# Surrogate-model predictions for materials that may not exist

With ML-DFT-r2SCAN, we obtain for Co12S7O (space group R32) a K0 of 124 GPa. Calculations on a-Si27.2Al6.3Ti3.7O45.1N17.6 with ML-DFT-r2SCAN (remark: a learned potential made the glass) yield a formation energy E_f of -2.36 eV/atom.